Estimates for ideal, clean interfaces

- nickel(II) sulfide (10-11)/Zr2InN(0001) junction: surrogate r2SCAN+rVV10 work of separation W_sep 3.99 J/m^2
- P63/mmc Be(0001) on Im-3m Mo(111): surrogate r2SCAN+rVV10 work of separation W_sep 4.23 J/m^2
- diniobium carbide (01−11) with a rhodium(111) overlayer: surrogate r2SCAN+rVV10 (remark: this method has passed no lab check, and failed one on pairs that react) work of separation W_sep 4.81 J/m^2
- polar orthorhombic hafnia-type hafnium oxide (110) with a rhenium(0001) overlayer: surrogate r2SCAN+rVV10 (remark: this method failed a lab check: a work of adhesion's change between two substrates) work of separation W_sep 1.9 J/m^2
- Pm-3m ScPt3(111) on P63/mmc Ti(10-10): surrogate r2SCAN+rVV10 work of separation W_sep 5.13 J/m^2
- rhenium trioxide (110) with a titanium nitride (001) overlayer: surrogate r2SCAN+rVV10 (remark: this method has passed no lab check, and failed one on pairs that react) work of separation W_sep 1.45 J/m^2
- lithium antimonide (111)/Ca4As2O(101) junction: surrogate r2SCAN+rVV10 work of separation W_sep 1.03 J/m^2
- Cu3Sn(001)/TbHg(100) junction: surrogate r2SCAN+rVV10 work of separation W_sep 2.52 J/m^2
- Mn5Ge3(10-10)/Nb3Pt(110) junction: surrogate r2SCAN+rVV10 work of separation W_sep 4.07 J/m^2
- copper aluminum diselenide (101)/strontium cyanamide (11-20) junction: surrogate r2SCAN+rVV10 work of separation W_sep 1.48 J/m^2
- Nb6C5(11-1)/nickel antimonide (10-10) junction: surrogate r2SCAN+rVV10 work of separation W_sep 2.22 J/m^2
- rhodium monotelluride (10-10)/silica(100) (P41212) junction: surrogate r2SCAN+rVV10 (remark: this method failed a lab check: work of separation) work of separation W_sep 1.2 J/m^2
- I4/mmm TiGa3(001) on Fm-3m ThGe(100): surrogate r2SCAN+rVV10 work of separation W_sep 2.17 J/m^2
- Ti-terminated Ti2SC(0001) with a gold(001) overlayer: surrogate r2SCAN+rVV10 (remark: this method has passed no lab check, and failed one on pairs that react) work of separation W_sep 4.39 J/m^2
- TiRu(110)/ruthenium(10-10) junction: surrogate r2SCAN+rVV10 work of separation W_sep 5.31 J/m^2
- NbIr3(111)/tungsten mononitride (10-10) junction: surrogate r2SCAN+rVV10 work of separation W_sep 2.84 J/m^2